Within ML-r2SCAN+rVV10, the (100) surface of Tl2Se3 (C2/c) (from the bulk band edges) is found to have an ionization potential of 4.66 eV. Within ML-r2SCAN+rVV10, a Re (0001) coating on V-terminated V2AlC (0001) (remark: this method failed a lab check) is found to have an interface separation energy of 5.85 J m-2.